At the ML-DFT-r2SCAN level, cobalt palladium lead fluoride (Co5Pd6Pb4F55) in Cmcm shows an elastic constant (C33) of 70 GPa.

At the ML-DFT-r2SCAN level, B70Si11Ta13Co6 glass (remark: a learned potential made the glass) shows a mean coordination of 9.2.

According to ML-DFT-r2SCAN, the Ti-Ni-Co compound Ti2NiCo3 in P-3m1 has a mean interband ε2 from 800 to 2500 nm of 33.4.

According to ML-DFT-r2SCAN, Ca2EuSi6Pt6 in P4/nmm has an elastic constant (C44) of 57.6 GPa.

At the ML-r2SCAN+U level, MgMn(CO3)2 in R-3 shows a mean phonon frequency of 577 cm-1.

At the ML-r2SCAN shifted to the HSE06 gap + spin-orbit coupling level, SrPbZn2F8 in I-4 shows a refractive index at long wavelengths of 1.598.

At the ML-DFT-r2SCAN level, olivine-type Mg2GeS4 shows a hole Frohlich coupling of 1.84.

According to ML-DFT-r2SCAN, Ti5Fe3Cu2B5 in F-43m has a Young's modulus of 310 GPa.

According to ML-DFT-r2SCAN, Hf6V6Pt8W9 in I4/mmm has a cohesive energy of 6.92 eV/atom.

At the ML-DFT-r2SCAN level, the Cr-Ti-Zn compound Cr4TiZn in Pmn2_1 shows a wavelength (dip in reflectance) of 460 nm.

According to ML-DFT-r2SCAN, KGeSnF7 in P1 has a hole density of states mass of 6.6 m_e.

According to ML-DFT-r2SCAN, Sc3Al9InRh13 in P2/m has a permittivity at 633 nm (ε2) of 16.3.